Surrogate-model predictions for real and hypothetical materials:

crystal & method & remark & Schottky barrier to the conduction band [eV] \\
\hline
CoSn2 on a GaAs(110) substrate & ML-r2SCAN with HSE06 band edges & this method failed a lab check & 0.70 \\
CuAl on c-BN(001) & ML-r2SCAN with HSE06 band edges & this method failed a lab check & 2.92 \\
TiNi3 on a GaN(0001) substrate & ML-r2SCAN with HSE06 band edges & this method failed a lab check & 1.06 \\
VSi2 on a H-terminated diamond(100) substrate & ML-r2SCAN with HSE06 band edges & this method failed a lab check & 4.91 \\
AuCu on an AlN(10-10) substrate & ML-r2SCAN with HSE06 band edges & this method failed a lab check & 3.19 \\
YIr on an In2AsP(001) substrate & ML-r2SCAN with HSE06 band edges & this method failed a lab check & -0.31 \\
ZrPd3 on O-terminated diamond(111) & ML-r2SCAN with HSE06 band edges & this method failed a lab check & 3.85 \\
Sc5Sn3 on a ZnO(000-1) substrate & ML-r2SCAN with HSE06 band edges & this method failed a lab check & -0.03 \\
Ti2Ga on an O-terminated diamond(110) substrate & ML-r2SCAN with HSE06 band edges & this method failed a lab check & 2.95 \\
LaB6 on AlGaN2(0001) & ML-r2SCAN with HSE06 band edges & this method failed a lab check & 0.72 \\
FeNi3 on Ge(001) & ML-r2SCAN with HSE06 band edges & this method failed a lab check & 0.57 \\
Cu2Sb on a ZnO(0001) substrate & ML-r2SCAN with HSE06 band edges & this method failed a lab check & -0.26 \\